crystal; theory; remark; result
a-Al–Sr–Si–O (22.4 at.% Al, 18.1 at.% Sr, 2.6 at.% Si and 56.9 at.% O); ML-r2SCAN; a learned potential made the glass; predicted band gap E_g including band-tail states 3.81 eV
a-SiAsSbSe (atomic ratio Si:As:Sb:Se = 10:26:34:30); ML-HSE06; a learned potential made the glass; predicted bandgap without tail states 1.59 eV
a-GaSiSbS (atomic ratio Ga:Si:Sb:S = 48:11:22:19); ML-r2SCAN+D3; a learned potential made the glass; predicted bandgap without tail states 1.45 eV
amorphous Ge29Se63S8; ML-HSE06; a learned potential made the glass; predicted bandgap without tail states 2.40 eV
amorphous Mg32Si31Al20Hf17 oxide; ML-HSE06; a learned potential made the glass; predicted band gap E_g including band-tail states 5.44 eV
amorphous Si67Y22La11 oxynitride with 40% N; ML-r2SCAN; a learned potential made the glass; predicted band gap E_g including band-tail states 3.39 eV
a-GeSiTe (atomic ratio Ge:Si:Te = 12:4:84); ML-r2SCAN+D3; a learned potential made the glass; predicted bandgap without tail states 0.94 eV
a-Si–La–O (27 at.% Si, 7.6 at.% La and 65.4 at.% O); ML-HSE06; a learned potential made the glass; predicted band gap E_g including band-tail states 5.83 eV
a-Si–Y–Hf–O–N (23.5 at.% Si, 10.4 at.% Y, 4.6 at.% Hf, 41.2 at.% O and 20.3 at.% N); ML-HSE06; a learned potential made the glass; predicted band gap E_g including band-tail states 4.33 eV
a-GeAsTeSe (atomic ratio Ge:As:Te:Se = 6:32:30:32); ML-r2SCAN+D3; a learned potential made the glass; predicted bandgap without tail states 1.31 eV
amorphous Ge82Al7Th6Mg5 oxide; ML-HSE06; a learned potential made the glass; predicted band gap E_g including band-tail states 4.71 eV
amorphous Ge28Ga12Si14Se46; ML-r2SCAN+D3; a learned potential made the glass; predicted bandgap without tail states 1.54 eV